Formula	Space group	System	Functional	Remark	Result
Sb$_{2}$OSe$_{2}$	P-1	Li interstitial defect (Li$_{i}$)	ML-HSE06 hybrid DFT	further charges may be stable	ε(+1/0) − E$_{v}$ 1.56 eV
InSn$_{2}$Mo$_{2}$AsO$_{11}$	P-3m1	-	ML-r²SCAN+rVV10	-	incompressibility 62 GPa
Ta$_{13}$Nb$_{10}$Pd$_{3}$	C222$_{1}$	neutral Pd-site vacancy (V$_{Pd}$), Pd-rich limit	ML-r2SCAN meta-GGA	-	E$_{f}$ 3.34 eV
a-SiO$_{2}$/a-HfO$_{2}$ interface with Lu–Pm oxide interlayer (cation ratio 75:25)	-	-	ML-r2SCAN meta-GGA	a learned potential made the glass; this method failed a lab check; the HfO2 is largely crystalline	V$_{th}$ shift -0.315 V
Na$_{3}$Y(BO$_{3}$)$_{2}$	P2$_{1}$/c	-	ML-HSE06 hybrid DFT	-	heat of formation -2.58 eV per atom
a-SiMgO$_{x}$N$_{y}$ (Si:Mg = 80:20, O:N = 82:18)	-	-	ML-r2SCAN meta-GGA	a learned potential made the glass	ΔE$_{f}$ -2.52 eV per atom
Ni$_{3}$GeSi$_{5}$	Cmce	-	ML-r2SCAN meta-GGA	-	G 68 GPa
(131) Ca$_{5}$ZnO$_{6}$ surface	C2/m	-	ML-r2SCAN meta-GGA	-	surface energy σ 0.72 J m⁻²
(001) EuUS$_{2}$ surface	P4/nmm	-	ML-r²SCAN+rVV10	-	surface energy σ 0.80 J m⁻²
Re on F-terminated diamond(001)	-	-	ML-r²SCAN with HSE06 band edges	this method failed a lab check	electron injection barrier 1.47 eV
(110) Al$_{2}$LiWO$_{3}$ surface	P2$_{1}$3	-	ML-r2SCAN meta-GGA	-	surface energy σ 1.29 J m⁻²
cubic NaCl(100)/tetragonal Sr$_{2}$TiO$_{4}$(110) heterojunction	-	-	ML-r²SCAN+rVV10 with HSE06 band edges	-	ΔE$_{v}$ (NaCl relative to Sr$_{2}$TiO$_{4}$) -1.35 eV
SrSnS3	Pnma	interstitial H	ML-HSE06 hybrid DFT	further charges may be stable	ε(+1/0) − E$_{v}$ 1.61 eV
Ba$_{8}$RhPd$_{3}$	C222	-	ML-r2SCAN meta-GGA	-	plasma frequency 1.92 eV
Cu2MgSnSe2S2	Pmn21	(010) surface	ML-r2SCAN meta-GGA	-	VBM depth below vacuum 5.17 eV
MgGeO$_{3}$	C2/c	Mg-site Cr (Cr$_{Mg}$)	ML-r²SCAN with HSE06 band edges	further charges may be stable	ε(+1/0) − E$_{v}$ 3.66 eV